Estimates, from a fitted model

For each compound: ML-estimated band gap [electronvolts]; ML-estimated high-frequency dielectric constant; ML-estimated Debye temperature [kelvins]
SmYbS3 1.77 7.3 270
Cs3Sb0.6Bi1.4Cl9 2.88 3.57 150
Ba1.0872Ca0.7248H2.618Br 3.22 4.08 270
PbSnGa2Se6 1.69 7.9 180
Ag2.06Hg1.02Sb0.57Si0.41Te0.1Se3.9 1.18 9.3 140
BaLiPS4 3.82 4.37 250
Cu8TiCl4O2 1.49 6.1 220
La1.96Y0.04ZrS5 1.92 8.3 310
CsInI4O12 4.14 3.67 200
Sr2.76Ba0.24Se3ClO8 4.50 3.25 290
FePbHoO4 2.00 5.6 330
Er4P6S21 2.73 5.2 230
K2Pt0.6Pd0.4Cl4 1.75 2.80 180
In1.8Cu0.1Se2.9 1.40 7.2 180
NiCa2GeSO8 4.53 2.93 440
I-42d LiIn0.36Ga0.64Te2 1.86 6.4 190